crystal, method, remark, W_sep [J m-2]
Pt(001) deposited on rock salt-structured KCl(110), ML-r²SCAN+rVV10, this method failed a lab check, 0.64
Pb(111) deposited on N-terminated ε-Fe2N-structured Ta2N(−12−11), ML-r²SCAN+rVV10, this method failed a lab check, 1.52
Pd(111) deposited on rock salt-structured HfN(001), ML-r²SCAN+rVV10, this method failed a lab check, 4.10
Re(0001) deposited on S-terminated 211 MAX-structured Ti2SC(0001), ML-r²SCAN+rVV10, this method failed a lab check, 2.68
Ca(111) on TaSi2(11−21) (C40 structure), ML-r²SCAN+rVV10, this method failed a lab check, 2.13
CuAu(101) deposited on fluorite-structured PbF2(111), ML-r²SCAN+rVV10, this method failed a lab check, 0.62
Rh(111) on Mo2C(101) (ζ-Fe2N structure), ML-r²SCAN+rVV10, this method failed a lab check, 4.47
Cd(0001) on GaN(11−20) (wurtzite structure), ML-r²SCAN+rVV10, this method failed a lab check, 0.96